Estimates for ideal, clean interfaces

ML-estimated r2SCAN+rVV10 gives P4mm BaTiO3(110) on C2/m MgMoO4(110) a work of separation of 0.8 J/m².

ML-estimated r2SCAN+rVV10 gives P63mc MoN(11-20) on P-421c Pd4S(100) a work of separation of 3.6 J/m².

ML-estimated r2SCAN+rVV10 gives tetragonal MnPd(110) on top of fcc Pd(100) a work of separation of 3.87 J/m².

ML-estimated r2SCAN+rVV10 gives NaCl-type ThGe(100) on top of rhombohedral Sb(01$\bar{1}$5) a work of separation of 1.09 J/m².

ML-estimated r2SCAN+rVV10 predicts that I4/mcm Mo5Si3(101) on P6/mmm BaAg5(11-21) has a work of separation of 2.54 J/m².

ML-estimated r2SCAN+rVV10 gives tetragonal Mo$_2$B(001) on top of orthorhombic BaCO$_3$(101) (remark: this method failed a lab check: work of separation) a work of separation of 0.79 J/m².

ML-estimated r2SCAN+rVV10 gives fcc Cu(110) on top of stannite Ag$_2$ZnSnS$_4$(001) (remark: this method failed a lab check: work of separation) a work of separation of 1.41 J/m².

ML-estimated r2SCAN+rVV10 predicts that Imm2 Cu2GeTe3(121) on R-3m Ba3P2O8(0001) (remark: this method failed a lab check: work of separation) has a work of separation of 0.32 J/m².

ML-estimated r2SCAN+rVV10 gives cubic BaMoO$_3$(111) on top of orthorhombic InGaN$_2$(010) [wurtzite (10-10)] (remark: this method failed a lab check: work of separation) a work of separation of 2.71 J/m².

ML-estimated r2SCAN+rVV10 predicts that cubic VN(100) on top of tetragonal Ti$_4$O$_5$(100) has a work of separation of 2.23 J/m².

ML-estimated r2SCAN+rVV10 gives P42/mnm Ti2N(111) on P63/mmc InGaO3(10-12) (remark: this method failed a lab check: work of separation) a work of separation of 4.09 J/m².

ML-estimated r2SCAN+rVV10 predicts that Pb(001) on top of VSi$_2$(0001) (C40 type) (remark: this method has passed no lab check, and failed one on pairs that react) has a work of separation of 1.38 J/m².